Task: estimate the ML-r2SCAN+rVV10 result for GeEu2PCl3 (P4/mmm).
Answer: real part of the dielectric constant at a wavelength of 633 nm 5.1

Task: estimate the ML-DFT (r2SCAN) result for orthorhombic Zn5Cu3 (No. 65).
Answer: real part of the dielectric constant at a wavelength of 633 nm -6.5

Q: What does ML-DFT (r2SCAN) give for TiIn6Zn5 (P2/m)?
A: The real part of the dielectric constant at a wavelength of 633 nm is -20.9.

Q: What does ML-DFT (r2SCAN) give for orthorhombic In2Ca6Sb (No. 71)?
A: The real part of the dielectric constant at a wavelength of 633 nm is -1.7.

Task: estimate the ML-DFT (r2SCAN) result for MgAu3 (I4/mmm).
Answer: real part of the dielectric constant at a wavelength of 633 nm -15.3

Q: What does ML-DFT (r2SCAN) give for tetragonal SnIn2Ag5 (No. 139)?
A: The real part of the dielectric constant at a wavelength of 633 nm is -21.8.

Task: estimate the ML-DFT (r2SCAN) result for rhombohedral Rh8Cu2Co2Fe7 (No. 160).
Answer: real part of the dielectric constant at a wavelength of 633 nm -1.1

Task: estimate the ML-DFT (r2SCAN) result for tetragonal RhRu7Ni16Fe16 (No. 129).
Answer: real part of the dielectric constant at a wavelength of 633 nm -5.9

Q: What does ML-DFT (r2SCAN) give for tetragonal Ni6TiGeP3 (No. 123)?
A: The real part of the dielectric constant at a wavelength of 633 nm is -0.8.

Task: estimate the ML-DFT (r2SCAN) result for rhombohedral FPt2Zn (No. 166).
Answer: real part of the dielectric constant at a wavelength of 633 nm -2.4

Task: estimate the ML-DFT (r2SCAN) result for monoclinic Sn7Zn7ZrLa7 (No. 8).
Answer: real part of the dielectric constant at a wavelength of 633 nm 5.9

Task: estimate the ML-DFT (r2SCAN) result for rhombohedral Zr2CBi2 (No. 166).
Answer: real part of the dielectric constant at a wavelength of 633 nm 0.9